# Values estimated by a neural network for real and hypothetical materials (not calculations)

an ML model of a dielectric-dependent hybrid + spin-orbit coupling run on LaScO₃/PbZr₀.₅Hf₀.₅O₃ heterojunction (substrate: SrTiO₃(001)) (remark: this method failed a lab check) finished: hole barrier from LaScO₃ into PbZr₀.₅Hf₀.₅O₃ = -0.74 eV
ML-DFT-r2SCAN run on IrCuMgH6 in C2 finished: effective hole mass = 0.79 mₑ